# Learned estimates of DFT results for known or invented materials

Calculations on MgPb₄SeS₄ in I4/m, #87 with ML-HSE06 with spin-orbit coupling where it matters yield an effective mass of electrons of 0.24 mₑ.

Calculations on Zr₂CaBPO₅ in P1̄, #2 with ML-HSE06 with spin-orbit coupling where it matters, over all directions yield an effective mass of electrons of 1.2 mₑ.

With ML-r²SCAN+U, we obtain for PbSrSe₂O₆ in Cmc2₁, #36 an effective mass of electrons of 1.3 mₑ.

With ML-r²SCAN+rVV10, we obtain for AcSeCl in Pnma, #62 an effective mass of electrons of 0.5 mₑ.

Calculations on V₃LaO₉ in C222₁, #20 with ML-HSE06 with spin-orbit coupling where it matters, over all directions yield an effective mass of electrons of 4 mₑ.

Calculations on Bi₇Ag₃Se₁₂ in C2/m, #12 with ML-r²SCAN+rVV10, without spin-orbit coupling, over all directions yield an effective mass of electrons of 0.23 mₑ.

With ML-r²SCAN+U, we obtain for Zr₃O₈Te in P1̄, #2 an effective mass of electrons of 2.2 mₑ.

Calculations on SrGe₄O₉ in P321, #150 with ML-r²SCAN, without spin-orbit coupling, over all directions yield an effective mass of electrons of 0.4 mₑ.

Calculations on Sr₅P₂OS in C222₁, #20 with ML-r²SCAN+rVV10 yield an effective mass of electrons of 0.4 mₑ.

Calculations on MoSnSr₂O₆ in P2₁/c, #14 with ML-r²SCAN yield an effective mass of electrons of 5 mₑ.

With ML-r²SCAN+rVV10, we obtain for Cs2Li4Ca4SnS8 in P-3m1 an effective mass of electrons of 0.6 mₑ.

With ML-r²SCAN, we obtain for Na₂OHBr in P2₁/m, #11 an effective mass of electrons of 0.4 mₑ.

Calculations on Bi₂Sr₆SbN in P2₁/c, #14 with ML-r²SCAN+rVV10 yield an effective mass of electrons of 0.16 mₑ.

With ML-r²SCAN+rVV10, we obtain for SnSc₂O₅ in P2₁/c, #14 an effective mass of electrons of 0.6 mₑ.

With ML-r²SCAN, we obtain for Na₂SrPdSe₂O₈ in P1̄, #2 an effective mass of electrons of 5 mₑ.

Calculations on Bi₂Sn₉PaO₁₂F₈ in P1̄, #2 with ML-r²SCAN+rVV10 yield an effective mass of electrons of 2.7 mₑ.

Calculations on Cd₂Ca₃As₈P₂ in P1̄, #2 with ML-r²SCAN+rVV10 yield an effective mass of electrons of 0.5 mₑ.

With ML-r²SCAN+rVV10, we obtain for S₁₁H₉IN₂O₃ in P1̄, #2 an effective mass of electrons of 4 mₑ.

With ML-r²SCAN+rVV10, we obtain for CH₄MgBr₃ in P6₃, #173 an effective mass of electrons of 0.5 mₑ.

Calculations on SnReCu₂Br₈ in P1̄, #2 with ML-r²SCAN+rVV10 yield an effective mass of electrons of 4 mₑ.

With ML-r²SCAN+rVV10, we obtain for CuYTe₂ in P2/m, #10 an effective mass of electrons of 0.4 mₑ.

Calculations on CaNi₃C₄O₁₂ in R32, #155 with ML-r²SCAN+U yield an effective mass of electrons of 8 mₑ.

Calculations on VSr₂Br₆ in C2/m, #12 with ML-r²SCAN+U yield an effective mass of electrons of 3 mₑ.

Calculations on Na₂SbBr₅ in P1̄, #2 with ML-r²SCAN+rVV10 yield an effective mass of electrons of 1.1 mₑ.

Calculations on HgTlHfRbF₁₀ in P2/c, #13 with ML-r²SCAN yield an effective mass of electrons of 0.9 mₑ.

Calculations on AcBi₂Cs₃S₆ in C2/m, #12 with ML-r²SCAN+rVV10 yield an effective mass of electrons of 0.5 mₑ.

With ML-r²SCAN, we obtain for TlRa2BiO6 in I4/m an effective mass of electrons of 0.17 mₑ.

Calculations on CrTl₂AlMg₂F₁₂ in P1̄, #2 with ML-r²SCAN yield an effective mass of electrons of 9 mₑ.

With ML-r²SCAN+rVV10, we obtain for C₅H₈O₅N₂ in P3, #143 an effective mass of electrons of 7 mₑ.

Calculations on CsSi₃Ge in I4̄, #82 with ML-HSE06 with spin-orbit coupling where it matters, over all directions yield an effective mass of electrons of 0.3 mₑ.

With ML-r²SCAN+rVV10, we obtain for H₂₅C₂₁Cl₃O₄ in P2₁/c, #14 an effective mass of electrons of 12 mₑ.

Calculations on BiAgSr₂S₄ in Fmm2, #42 with ML-r²SCAN yield an effective mass of electrons of 0.3 mₑ.